compound & symmetry & system & theory & remark & (1+/0) level relative to the valence band maximum [eV] \\
\hline
Ti$_3$KO$_4$N$_3$ & C2/m & Li at an interstitial site & ML-r²SCAN with HSE06 band edges & further charges may be stable & 2.6 \\
Ge2ON2 & I4/mmm & N vacancy & ML-hybrid DFT (HSE06) & further charges may be stable & 2.6 \\
NaP & No. 19 & C-on-P substitution & ML-r²SCAN with HSE06 band edges & further charges may be stable & 0.4 \\
CsTmS$_2$ & No. 166 & P-on-S substitution & ML-hybrid DFT (HSE06) & further charges may be stable; 4f levels left out & 0.9 \\
LaBiO4 & P2/c & Tb on Bi's site & ML-r²SCAN with HSE06 band edges & further charges may be stable; 4f levels left out & 1.1 \\
SrBi$_6$O$_4$(VO$_4$)$_4$ & No. 2 & Sr-on-Bi antisite defect & ML-DD-RSH-CAM & further charges may be stable & 1.0 \\
denningite-type CuMnTe$_4$O$_{10}$ & - & F-on-Te substitution & ML-hybrid DFT (HSE06) & further charges may be stable & 0.7 \\
Cd2FeTe2Mo2 & P6222 & interstitial Li & ML-hybrid DFT (HSE06) & further charges may be stable & 0.6 \\